| formula | space group | theory | hole effective mass [m_e] |
|---|---|---|---|
| AcCrO3 | P21/m, No. 11 | ML-r2SCAN+U | 4.2 |
| Na2Fe2F7 | P-3, No. 147 | ML-r2SCAN+U | 37 |